Machine-learning estimates for known or invented materials (not calculations)

Within ML-r2SCAN+rVV10, the Sr4P2O(001) [I4/mmm]/In2O3(110) [Ia-3] interface (remark: this method failed a lab check) is found to have a W_sep of 1.73 J/m².
Within ML-r2SCAN+rVV10, the TaAs2(20-1) [C2/m]/BiVO4(110) [C2/c] interface, lattice match 3 (remark: this method failed a lab check) is found to have a W_sep of 0.57 J/m².
Pm-3m AuZn(110) on P2/c Lu2WO6(100), fit 2 was studied in ML-r2SCAN+rVV10 (remark: this method failed a lab check), where its W_sep equals 1.05 J/m².
Within ML-r2SCAN+rVV10, P63/mmc Co(0001) on P-421c Pd4Se(110) (remark: this method failed a lab check) is found to have a W_sep of 3.69 J/m².
the GaN(10-10) [P63mc]/AlSb(110) [F-43m] interface was studied in ML-r2SCAN+rVV10 (remark: this method failed a lab check), where its W_sep equals 1.38 J/m².
Within ML-r2SCAN+rVV10, the GaF3(01-12) [R-3c]/MnIr(112) [P4/mmm] interface (remark: this method failed a lab check) is found to have a W_sep of 1.27 J/m².
Within ML-r2SCAN+rVV10, the Zr3Ge(100) [P42/n]/Cu(100) [Fm-3m] interface, lattice match 4 (remark: this method failed a lab check) is found to have a W_sep of 3.22 J/m².
Within ML-r2SCAN+rVV10, the Bi2Te3(0001) [R-3m]/MgTiO3(0001) [R-3] interface (remark: this method failed a lab check) is found to have a W_sep of 0.35 J/m².
the TiO(001) [C2/m]/RuAl(110) [Pm-3m] interface, lattice match 2 was studied in ML-r2SCAN+rVV10 (remark: this method failed a lab check), where its W_sep equals 3.21 J/m².
Within ML-r2SCAN+rVV10, the Li(100) [Im-3m]/Cu2HgGeS4(110) [I-42m] interface (remark: this method failed a lab check) is found to have a W_sep of 2.49 J/m².
the TmN(100) [Fm-3m]/CdAs2(110) [I4122] interface was studied in ML-r2SCAN+rVV10 (remark: this method failed a lab check), where its W_sep equals 0.84 J/m².
the PrMg(100) [Pm-3m]/Ba2NF(10-14) [R-3m] interface was studied in ML-r2SCAN+rVV10 (remark: this method failed a lab check), where its W_sep equals 1.25 J/m².